Predictions of a model fitted to DFT for real and hypothetical materials (not simulated directly):

* Au4Sn (I4/m), (121) surface: ML-RPBE energy of hydrogen adsorption with the revised Perdew–Burke–Ernzerhof (RPBE) functional 0.3 eV